compound; theory; remark; predicted Tauc bandgap Eg [eV]
amorphous Al89C11 oxide; ML-r2SCAN with HSE06's shift; "a learned potential made the glass; this method failed a lab check"; 5.7
a-Si0.5B0.22Al0.21Ca0.07O1.715; ML-r2SCAN with HSE06's shift; "a learned potential made the glass; this method failed a lab check"; 7.1
amorphous P39Se39Ge22; ML-r2SCAN with HSE06's shift; "a learned potential made the glass; this method failed a lab check"; 1.3
a-SiAlOxNy (Si:Al = 90:10, O:N = 22:78); ML-r2SCAN with HSE06's shift; "a learned potential made the glass; this method failed a lab check"; 4.8
a-B0.59Si0.27Ca0.14O1.565; ML-r2SCAN with HSE06's shift; "a learned potential made the glass; this method failed a lab check"; 7.3
amorphous Ge55Ga15Se30; ML-r2SCAN with HSE06's shift; "a learned potential made the glass; this method failed a lab check"; 0.7
amorphous Si90Al5B5 oxynitride with 25% N; ML-r2SCAN with HSE06's shift; "a learned potential made the glass; this method failed a lab check"; 5.7
a-SiAlOxNy (Si:Al = 92:8, O:N = 40:60); ML-r2SCAN with HSE06's shift; "a learned potential made the glass; this method failed a lab check"; 5.0
a-Ge0.32Sb0.2Se0.44S0.04; ML-r2SCAN with HSE06's shift; "a learned potential made the glass; this method failed a lab check"; 0.8
amorphous Ta-Te-Ti-La-O (cation ratio Ta:Te:Ti:La = 65:15:15:5); ML-r2SCAN with HSE06's shift; "a learned potential made the glass; this method failed a lab check"; 4.3
amorphous Si50Al39P11 oxide; ML-r2SCAN with HSE06's shift; "a learned potential made the glass; this method failed a lab check"; 6.7
a-B0.57Nb0.43O1.93; ML-r2SCAN with HSE06's shift; "a learned potential made the glass; this method failed a lab check"; 4.4